# Properties predicted by machine learning for real and hypothetical materials (not simulated directly)

Within ML-DFT (r2SCAN), Ag8Ba2S7 in Pmn21 is found to have an estimated energy gap of 0.86 eV.
AlCuNi6 in P4/mmm was studied in ML-DFT (r2SCAN), where its estimated energy gap equals 0.00 eV.
Cu4GaSc5 in P4/mmm was studied in ML-DFT (r2SCAN), where its estimated energy gap equals 0.00 eV.
C8H8S14As2Sn4 in P21/c was studied in ML-r²SCAN+rVV10, where its estimated energy gap equals 1.77 eV.